Estimates, from a fitted model

# ML-estimated forbidden gap [electron volts]; ML-estimated rigidity modulus [GPa]; ML-estimated average volume per atom [Å³]
La2K2As2S9 | 2.62 12.9 26
P1 Sr4NbCo3O12 | 0.90 66 11.9
Ba3Gd2As4S16 | 2.57 15.4 26
Pnma HgN3.95H0.05Cl2O6 | 3.18 6.3 16.7
Sm2Si2H8O3 | 4.47 26.9 10.7
S10Pt6Ge | 1.03 37.9 18.5
Ag5Fe2CrSb3O16 | 1.70 40.5 12.5
Mg0.24Be0.76S | 4.43 47.2 16.1